Estimates for ideal, clean interfaces

We ran ML-r²SCAN+rVV10 on P63/mcm Ti5Si3(0001) on P63/mmc Li3As(10-10) (remark: this method failed a lab check: work of separation) and found that its work of separation (WoS) is 1.63 J m⁻².